Estimates, from a fitted model

Columns: ML-estimated incompressibility [GPa]; ML-estimated ΔH_f [eV atom⁻¹]
Ti₀.₉₄Mn₀.₀₆ = 107 -0.02
KScSi3O8 = 76 -3.25
BaF₆Mo = 42.1 -3.27
Sc₅Si₄ = 100 -0.89
Co₄LaP₁₂ = 150 -0.60
B₄Ca₃Eu₂H₂₂ = 36.7 -0.49
LaSe₃Y = 66 -2.19
KTa₀.₇Nb₀.₃O₃ [Pm3̄m] = 173 -2.90
BiCuOS0.58Se0.42 = 87 -0.76
LiZn₂ = 52 -0.19
Al₂Ge₃O₁₂Sr₃ = 141 -2.90
BaBrGaO₂ = 50.0 -2.55
H₁₃La₃Ni₂ = 62 -0.47
S₇Sm₂Zr₂ = 83 -2.08
As₃Ca₄Gd₃Sb₆Zr₁₂ = 81 -0.98
Cu4Ta2O9 = 114 -1.84
B₃Mo₅ = 305 -0.39
IO₅Rb₂Sn = 43.1 -1.49
BiIS₂Sr = 33.0 -1.23
Bi₄FeO₇ = 61 -1.28
Sr(HO)2 = 31.8 -2.01
C₂Li₂O₈SiSr = 61 -2.46
MgHf₀.₆₅Si₀.₃₅O₃ = 165 -3.44
Ce₂Fe₃O₁₂Si₃ [Ia3̄d] = 132 -2.88